Approximate values from a learned model for known or invented materials:

## CoInAu2Se4 (I-4)
ML-r2SCAN+rVV10 results
650 nm reflectance: 32 %

## AlZn2NiRh2Sm3 (Amm2)
ML-DFT (r2SCAN) results
650 nm reflectance: 57 %

## ZnV2La3Ge3 (P-3)
ML-DFT (r2SCAN) results
650 nm reflectance: 50 %

## Au6Rh12Cu3Zn3Ti14 (P63/mmc)
ML-DFT (r2SCAN) results
650 nm reflectance: 56 %

## PdCuTi6 (C2/m)
ML-DFT (r2SCAN) results
650 nm reflectance: 62 %

## Au3Pd2Ag13Mg15Y5 (P4mm)
ML-DFT (r2SCAN) results
650 nm reflectance: 78 %

## Cu3Ag2Te2F (Cmmm)
ML-r2SCAN+rVV10 results
650 nm reflectance: 30 %

## VRhLa3 (Fmmm)
ML-DFT (r2SCAN) results
650 nm reflectance: 61 %

## PtAuAl (P-62m)
ML-DFT (r2SCAN) results
650 nm reflectance: 61 %

## YLaS2 (Immm)
ML-r2SCAN+rVV10 results
650 nm reflectance: 69 %

## AuIrRu2 (P4/mmm)
ML-DFT (r2SCAN) results
650 nm reflectance: 77 %

## W2RuIr5 (Amm2)
ML-DFT (r2SCAN) results
650 nm reflectance: 57 %

## Ba3Bi2Te9Ir3Pd12 (F-43m)
ML-DFT (r2SCAN) results
650 nm reflectance: 46 %

## Bi6YLa (C2/m)
ML-DFT (r2SCAN) results
650 nm reflectance: 63 %

## AlPd6Mo (P4/mmm)
ML-DFT (r2SCAN) results
650 nm reflectance: 65 %

## Ti2Nb2CrSn4 (I4/mmm)
ML-DFT (r2SCAN) results
650 nm reflectance: 52 %

## SrZn4Si2 (I4/mcm)
ML-DFT (r2SCAN) results
650 nm reflectance: 55 %

## CaIrSb2 (P4/nmm)
ML-DFT (r2SCAN) results
650 nm reflectance: 58 %

## Cu3Zn2MgSrGe2 (C2/m)
ML-DFT (r2SCAN) results
650 nm reflectance: 56 %

## GaIr2Tm6 (Immm)
ML-DFT (r2SCAN) results
650 nm reflectance: 55 %

## La2Ga4Ge3Al (P-4m2)
ML-DFT (r2SCAN) results
650 nm reflectance: 65 %

## Ni2Rh4Zr2B (I4/mmm)
ML-DFT (r2SCAN) results
650 nm reflectance: 57 %

## Ba8Rh3Pd (R-3m)
ML-r2SCAN+rVV10 results
650 nm reflectance: 42 %

## Ni4Mg3Ga (P4/mmm)
ML-DFT (r2SCAN) results
650 nm reflectance: 60 %

## Ag8Ga2Al3 (C2/m)
ML-DFT (r2SCAN) results
650 nm reflectance: 71 %

## AlAgPdMg (F-43m)
ML-DFT (r2SCAN) results
650 nm reflectance: 87 %

## Al3MgPr (I-4m2)
ML-DFT (r2SCAN) results
650 nm reflectance: 58 %

## PtPd6Mg (P4/mmm)
ML-DFT (r2SCAN) results
650 nm reflectance: 70 %

## Al3Zr2Hf (P-3m1)
ML-DFT (r2SCAN) results
650 nm reflectance: 50 %

## Au14Ga21Al3Ca16Sr2 (I4/m)
ML-DFT (r2SCAN) results
650 nm reflectance: 58 %

## In5PtNiSr (Imm2)
ML-DFT (r2SCAN) results
650 nm reflectance: 64 %

## Pd3BiAs2 (C2/m)
ML-DFT (r2SCAN) results
650 nm reflectance: 64 %